Output of a DFT surrogate for real and hypothetical materials

ML-r2SCAN predicts that α-PbO2-type magnesium difluoride has a mean longitudinal polar phonon of 68.5 meV.
ML-r2SCAN with HSE06 band edges predicts that interstitial H in Ca5Ga6O14 [Cmc21] (in the growth that favours it most) (remark: further charges may be stable) has a formation energy with Fermi level at valence band top (charge -1) of 5.71 eV.